Estimated by a model fitted to DFT

ML-estimated HSE06 gives a nearest-neighbor pair of a F_i interstitial and a carbon interstitial in monoclinic HfO2 (remark: shallow levels aren't counted) a E(+1/0) − E_VBM of 3.25 eV.